amorphous Si21.1Zr8.5Al4.4O65.9 / ML-r2SCAN+rVV10 (remark: a learned potential made the glass) / formation energy -3.14 eV/atom
VB2/InAlP2(001) / ML-r2SCAN with HSE06 band edges (remark: this method failed a lab check) / electron barrier 1.05 eV
Pt3Tl on amorphous SiO2 / ML-r²SCAN (remark: a learned potential made the glass; this method failed a lab check) / effective work function 4.31 eV
La2Sn2SiO9 (C2/m) / ML-r²SCAN / electronic permittivity by r2SCAN 3.75
LaB3P3NO16 (P42/m, tetragonal) / ML-HSE / formation energy -2.24 eV per atom
W4Ta5Ti (P4/mmm, tetragonal), migration of the titanium interstitial, path: the easiest / ML-r2SCAN on a learned potential's paths / migration barrier 0.42 eV
ReB2/AlGaSb2(110) / ML-r²SCAN / interface energy 2.32 J/m²
TiZrGe (I4/mmm, tetragonal), Ti–Zr antisite pair, charge: 0 / ML-r²SCAN / energy to exchange two nearby atoms 0.74 eV
amorphous Mg20.5Si19.7O59.8 / ML-r2SCAN+rVV10 (remark: a learned potential made the glass) / formation energy -2.99 eV/atom
Ca4LiB3N6 (Pmm2, orthorhombic) / ML-HSE / predicted band gap 3.11 eV
Sc6CS5 (C2/m, monoclinic) / ML-r²SCAN / shear modulus 74 GPa
C2/m As2Te3(100) on Fd-3m MgAl2O4(111) / ML-r2SCAN+rVV10 with HSE06 band edges / valence offset (film less substrate) 1.50 eV
amorphous P0.6Si0.4O1.67N0.42/AlGaAs2 / ML-r2SCAN with hybrid band edges (remark: a learned potential made the glass; this method failed a lab check) / electron barrier 2.97 eV
C30H34 (100) (P-1, triclinic), from the bulk band edges / ML-HSE / ionization potential 5.15 eV
Ti15SnO32 (P-4m2) / ML-r²SCAN / bulk modulus 196 GPa
Y10Ge3Te7 (C2/m, monoclinic) / ML-HSE / predicted band gap 0.00 eV
Y8NTe3S3 (R-3m, rhombohedral) / ML-r2SCAN+rVV10 / shear modulus 47.4 GPa
Ta2B2C (R-3m), Ta and B on each other's sites, charge: 0 / ML-r²SCAN / energy to exchange two nearby atoms 7.58 eV
Al4V (001) (Cm, monoclinic) / ML-r²SCAN / surface energy 1.36 J/m²
ZrSiO4(101) with a Sn(100) overlayer / ML-r2SCAN+rVV10 with HSE06 band edges / electron barrier 2.75 eV
Nb3Sc12HfC8 (P4/mmm, tetragonal) / ML-LDA / predicted band gap 0.00 eV
Y2Si2O7(110) with a CuAu(101) overlayer / ML-r2SCAN+rVV10 with HSE06 band edges / electron barrier 2.89 eV
junction between InAlSb (In fraction 0.5) and In0.375Ga0.625As0.3125Sb0.6875, coherently strained to (001)-oriented In0.5625Ga0.4375Sb / ML-HSE06 + spin-orbit coupling (remark: this method failed a lab check) / hole barrier from the first layer into the second -0.27 eV
CeK2I4Cl2 (C2/m, monoclinic) / ML-r2SCAN+U / predicted band gap 1.02 eV